Y(TeH3)5(BH4)3 (#173) | ML-r²SCAN+rVV10 shifted to the HSE06 gap | absorption threshold for vertical transitions at α = 1 μm⁻¹ 2.94 eV
manganese chromium niobium oxide (Mn3Cr3Nb2O16) (#1) | ML-r²SCAN+U shifted to the HSE06 gap | absorption threshold for vertical transitions at α = 1 μm⁻¹ 1.92 eV
Cs2CaGeI5Br (#119) | ML-r²SCAN shifted to the HSE06 gap + spin-orbit coupling | absorption threshold for vertical transitions at α = 1 μm⁻¹ 2.66 eV
AcPr2O4Br (#123) | ML-r²SCAN shifted to the HSE06 gap | absorption threshold for vertical transitions at α = 1 μm⁻¹ 5.34 eV